Compound; Theory; Unrelaxed work of separation W_sep [J m-2]
monolayer α-In2Se3 (octahedral In down) on Pd(110); ML-r²SCAN+rVV10; 1.82
monolayer PdSe2 supported on Ru(0001); ML-r²SCAN+rVV10; 3.44
monolayer MoSe2 on TaS2; ML-r²SCAN+rVV10; 0.35
monolayer phosphorene supported on Os(0001); ML-r²SCAN+rVV10; 3.72
monolayer SnO supported on VTe2; ML-r²SCAN+rVV10; 0.23
monolayer WSe2 supported on Ni(111); ML-r²SCAN+rVV10; 1.07
monolayer WSe2 supported on Ti3C2Cl2; ML-r²SCAN+rVV10; 0.28
monolayer ZrS2 on Mo(100); ML-r²SCAN+rVV10; 3.11